Machine-learning estimates, not calculations

We ran surrogate r2SCAN+rVV10 on orthorhombic MoO3(100) on top of tetragonal ZnGeP2(100) and found that its work of interfacial separation is 0.7 J m⁻². When hexagonal GaN(11-20) on top of cubic KCl(110) is calculated with surrogate r2SCAN+rVV10, the work of interfacial separation is 0.5 J m⁻². We ran surrogate r2SCAN+rVV10 on cubic CoSi(100) on top of cubic RbMnF3(100) (remark: this method failed a lab check: work of separation) and found that its work of interfacial separation is 1.2 J m⁻². When antifluorite Rh2P(100) on top of cubic Cu3TaSe4(100) is calculated with surrogate r2SCAN+rVV10 (remark: this method failed a lab check: work of separation), the work of interfacial separation is 1.9 J m⁻². When Pm-3m CsAu(100) on Fm-3m Ba2MgWO6(100) is calculated with surrogate r2SCAN+rVV10, the work of interfacial separation is 1.1 J m⁻². When Fm-3m Fe3Si(100) on Pnma SrSnO3(001) is calculated with surrogate r2SCAN+rVV10 (remark: this method failed a lab check: work of separation), the work of interfacial separation is 2.8 J m⁻². We ran surrogate r2SCAN+rVV10 on hexagonal Re(0001) on top of tetragonal KAgO(101) (remark: this method failed a lab check: work of separation) and found that its work of interfacial separation is 1.6 J m⁻². We ran surrogate r2SCAN+rVV10 on tetragonal K2HgO2(001) on top of orthorhombic HfGeTe4(010) and found that its work of interfacial separation is 0.2 J m⁻². We ran surrogate r2SCAN+rVV10 on the interface between Pd(111) and Ca-terminated orthorhombic perovskite-structured CaTiO3(010) (remark: this method failed a lab check: a work of adhesion's change between two substrates) and found that its work of separation (WoS) is 1.2 J m⁻². When Pnma Cr3C2(001) on Cmcm Ta3N5(001) is calculated with surrogate r2SCAN+rVV10 (remark: this method failed a lab check: work of separation), the work of interfacial separation is 3.4 J m⁻². When trigonal BaZnO2(10-12) on top of P-AuBr(001) is calculated with surrogate r2SCAN+rVV10, the work of interfacial separation is 0.4 J m⁻². When cubic SrCl2(111) on top of zinc-blende ZnTe(110) is calculated with surrogate r2SCAN+rVV10, the work of interfacial separation is 0.3 J m⁻². We ran surrogate r2SCAN+rVV10 on tetragonal FeNi(100) on top of rutile IrO2(100) and found that its work of interfacial separation is 4 J m⁻². We ran surrogate r2SCAN+rVV10 on orthorhombic AlO2H(100) on top of tetragonal BAsO4(100) and found that its work of interfacial separation is 0.5 J m⁻². When rhombohedral RbDyS2(0001) on top of scheelite-type HfGeO4(001) is calculated with surrogate r2SCAN+rVV10, the work of interfacial separation is 0.3 J m⁻². We ran surrogate r2SCAN+rVV10 on P-3m1 CaO2H2(0001) on R-3m RbErS2(0001) and found that its work of interfacial separation is 0.2 J m⁻².